Al2O3-ZrO2-Ta2O5 glass (molar ratio 38:45:17.1) | ML-r2SCAN (remark: a learned potential made the glass) | static dielectric constant: 15.1
BAsSe (Pnna), carriers: electrons | ML-HSE06 with spin-orbit coupling where it matters, over all directions | electron band mass: 0.46 mₑ
SrIrInGa (Cmc21) | ML-r2SCAN | formation energy per atom: -0.57 eV/atom
Ta5Ru3 (Im-3m) | ML-r2SCAN | K0: 257 GPa
Gd3As2S (I41/amd) | ML-r2SCAN | predicted band gap: 0.00 eV
HfZn3 (Fmm2), (100) surface | ML-r²SCAN+rVV10 | WF: 4.28 eV
BaZnFe (C2/m), (001) face | ML-r2SCAN | WF: 2.16 eV
Bi2TeS2 (P321) | ML-rev-vdW-DF2 | formation energy per atom: -0.30 eV/atom
Nb0.72W0.2Zr0.08O1.33N0.82 glass | ML-r²SCAN with HSE06's shift (remark: a learned potential made the glass; this method failed a lab check) | predicted optical band gap Eg from the Tauc plot: 3.02 eV
Be dissolved in Ni at 800 K | ML-r2SCAN | grain boundary segregation free energy: -0.38 eV
Li2Ti6Zn (I4/mmm), (105) face | ML-r2SCAN | WF: 3.70 eV
PbH5C2PO3 (Cc) | ML-r²SCAN+rVV10 (remark: without LO-TO splitting) | top zone-centre optical mode: 3207 cm^-1
Er2Sc21B6 (Immm) | ML-r2SCAN | K0: 68 GPa
Pb2CeCrO6 (P21/c), (11-1) face, from the bulk band edges | ML-r²SCAN+U | valence band maximum below the vacuum level: 4.99 eV
CsScO2 (R-3m), (0001) surface | an ML model of the study of adsorption in HSE06+D4 (starting from r²SCAN's structures) | adsorption energy ΔE_H calculated with HSE06+D4: 0.27 eV
Ca2ZnAsP (P21/m), (014) surface | ML-r2SCAN | specific surface energy: 0.68 J m-2
PtAsAu (Pca21) | ML-r2SCAN | modulus of elasticity in shear: 34.2 GPa
cubic SrS(100)/orthorhombic Si2N2O(110) | ML-r²SCAN+rVV10 with HSE06 band edges | valence band step from Si2N2O to SrS: 0.74 eV
Pt3Sn(111)/1L MoSi2N4 contact | ML-r²SCAN+rVV10 with HSE06 band edges (remark: this method failed a lab check) | Schottky barrier Φn: 0.95 eV
Zr5Pt3 (P63/mcm), neutral Pt vacancy, Pt-rich | ML-r2SCAN | ΔEf: 3.56 eV
amorphous SiO2/HfO2 interface modified by an oxide layer of 50 at.% Ge and 50 at.% Y on a cation basis | ML-r2SCAN (remark: a learned potential made the glass; this method failed a lab check; the HfO2 is largely crystalline) | ΔVT: -0.190 V
Al2O3-La2O3-SiO2 glass (molar ratio 56:16.4:27.6) | ML-r²SCAN+rVV10 (remark: a learned potential made the glass) | formation energy per atom: -3.31 eV/atom
Cu3Au/amorphous ZrO2, with 4.5 interfacial O atoms per nm² | ML-r2SCAN (remark: a learned potential made the glass; this method failed a lab check) | gate electrode EWF: 5.37 eV
Sc4Mo2BrN4 (P4/nmm), (001) surface | ML-r2SCAN | specific surface energy: 0.07 J m-2
Y3ZnCdSb3S13 (P21/c), (102) surface, from the bulk band edges | ML-HSE06 | valence band maximum below the vacuum level: 6.19 eV
rhombohedral BaSnF6(01-12) on tetragonal CuAlS2(101) | ML-r²SCAN+rVV10 (remark: this method failed a lab check) | work of interfacial separation: 0.76 J m-2
F22H26Cd2Se8O18 (P-1) | ML-r²SCAN+rVV10 | electron band mass: 3.7 mₑ
Ba3BN3 (P4/mmm), (101) face | an ML model of the study of adsorption in HSE06 (starting from r²SCAN+rVV10's structures) | HSE06 adsorption energy of O: -0.07 eV
Pnma PdSi(101) on R-3m Sb2Te3(0001) | ML-r²SCAN+rVV10 with HSE06 band edges (remark: this method failed a lab check) | Schottky barrier Φn: -0.18 eV
NpMn2Si2 (I4/mmm), (103) face | ML-r2SCAN | specific surface energy: 1.52 J m-2
Se33Te32Si26Ge9 glass | ML-r²SCAN+D3 (remark: a learned potential made the glass) | predicted gap without tail states: 1.57 eV
largely disordered La on amorphous Al2O3 | ML-r2SCAN (remark: a learned potential made the glass) | ideal work of separation with unrelaxed surfaces: 3.67 J m-2